# Predictions of a model fitted to DFT for materials that may not exist

| crystal | symmetry | system | functional | remark | defect formation energy ΔHD,q (q = 0, EF = EV) [eV] |
|---|---|---|---|---|---|
| WZnO3F2 | #63 | Cl(O), in the growth environment that most promotes this defect | ML-r²SCAN with HSE06 band edges | further charges may be stable | 1.55 |
| NiS | P42/m | O on S's site, in the growth that favours it most | ML-r²SCAN with HSE06 band edges | further charges may be stable | 1.03 |
| Al3Si2O10H3 | #19 | Sb(H), in the growth environment that most promotes this defect | ML-r²SCAN with HSE06 band edges | further charges may be stable | 4.21 |
| BaCa5Te6 | C2/m | Tm on Ca's site, in the growth that favours it most | ML-r²SCAN+rVV10 with HSE06 band edges | further charges may be stable | 0.46 |
| ZnCdSe2 | #31 | I(Se), in the growth environment that most promotes this defect | ML-r²SCAN+rVV10 with HSE06 band edges | further charges may be stable | 1.19 |
| Au2MgS2 | #141 | V(S), in the growth environment that most promotes this defect | ML-r²SCAN+rVV10 with HSE06 band edges | further charges may be stable | 1.82 |
| AgBaTeF | #129 | V(F), in the growth environment that most promotes this defect | ML-r²SCAN+rVV10 with HSE06 band edges | further charges may be stable | 2.05 |
| Al4Sb3As | #215 | Mg(Al), in the growth environment that most promotes this defect | ML-r²SCAN+rVV10 with HSE06 band edges | further charges may be stable | 1.05 |